Surrogate-model predictions

polar orthorhombic HfO2, N on O's site next to Sc on Hf's site | ML-HSE06 | charge-neutral pair binding energy: 1.43 eV